Estimated by a model fitted to DFT

film of NbAs(103) (I4₁md) on KBiS₂(112̄0) (R3̄m) by ML-r2SCAN+rVV10 (remark: this method failed a lab check: work of separation) -> work of separation 0.7 J/m²
film of Zn₂PN₃(100) (Cmc2₁) on SrCaSi(001) (Pnma) by ML-r2SCAN+rVV10 -> work of separation 1.5 J/m²
Ag(001)/B-terminated W₂B(001) interface by ML-r2SCAN+rVV10 (remark: this method has passed no lab check, and failed one on pairs that react) -> work of separation 2.4 J/m²
film of Nb₃Te₄(101̄0) (P6₃/m) on CaWO₄(001) (I4₁/a) by ML-r2SCAN+rVV10 (remark: this method failed a lab check: work of separation) -> work of separation 0.8 J/m²